Crystal, Symmetry, Theory, Plasma frequency [eV]
trigonal Mg4Sc9Al3Ge2, P-3m1, ML-DFT (r2SCAN), 1.92
ZrRu2Si2, I4/mmm, ML-DFT (r2SCAN), 5.06
tetragonal Y3Pt12P, P4/mmm, ML-DFT (r2SCAN), 3.27
tetragonal Ca2PdAu7, I41md, ML-DFT (r2SCAN), 4.41
tetragonal NaSrSb3Ru2O11, P4/nmm, ML-DFT (r2SCAN), 1.73
rhombohedral BaSi4Te8, R-3m, ML-r²SCAN+rVV10, 1.83
orthorhombic YZr3Pt2, Pmc21, ML-DFT (r2SCAN), 2.43
monoclinic Y8C4Bi, C2/m, ML-DFT (r2SCAN), 1.58